Ba2Te (space group P42/mnm) | ML-r2SCAN+rVV10 | C11: 32 GPa
Mn2Cr2SbAs2 (space group Pmmn) | ML-r2SCAN meta-GGA | C11: 128 GPa
ZnSc4N3 (space group P63/mmc) | ML-r2SCAN meta-GGA | C11: 296 GPa
Cu10Mg3TbGe3 (space group P63mc) | ML-r2SCAN meta-GGA | C11: 191 GPa